Surrogate-model predictions

compound, space group, system, method, remark, result
2H-WS2, P63/mmc, substitutional Se on the S site directly beside Si at a site normally held by W, ML-HSE06, shallow levels aren't counted, transition level for -1/-2 relative to the VBM 0.75 eV
fluorite CaF2, -, one Na atom in place of a host Ca atom directly beside Ta at a site normally held by Ca, ML-estimated HSE06, -, binding energy of the complex formed via Na_Ca(-1) + Ta_Ca(-2) → Na_Ca–Ta_Ca(-3) -0.62 eV